Estimates for ideal, clean interfaces

1. Al (111) on Mo2N (001): surrogate r²SCAN+rVV10 (remark: this method has passed no lab check, and failed one on pairs that react) work of separation W_sep 2.92 J/m²